Machine-learning estimates, not calculations

* theta-Al2O3, Fe substituting for Al paired with a Fe atom occupying an Al site: estimated HSE06 (remark: shallow levels aren't counted) energy of the -1/-2 transition above the valence band top 4.53 eV
* monoclinic HfO2, C_Hf substitution paired with an extra, interstitial H atom: ML-predicted HSE06 (remark: shallow levels aren't counted) ε(+3/+2) above the valence band maximum 0.23 eV
* monoclinic ZrO2, complex of a C atom occupying a Zr site and a La_Zr substitution: ML-estimated HSE06 (remark: shallow levels aren't counted) ε(-3/-5) referenced to the valence band edge 4.95 eV
* wurtzite AlN, Sn on Al's site next to interstitial Co: surrogate HSE06 (remark: shallow levels aren't counted) 0/-1 charge-state transition energy above the VBM 4.93 eV
* 4H-SiC, single K atom replacing Si with Mg substituting for Si as its nearest neighbour: ML-estimated HSE06 (remark: shallow levels aren't counted) ε(-4/-5) − E_V 2.96 eV
* wurtzite GaN, complex of iron on the gallium site and an Y_Ga substitution: ML-predicted HSE06 (remark: shallow levels aren't counted) 0/-1 ionization level above the VBM 2.7 eV
* bixbyite In2O3, As_O-Si_In pair: surrogate HSE06 (remark: shallow levels aren't counted) thermodynamic charge transition level (+2/0) from the valence band 1.84 eV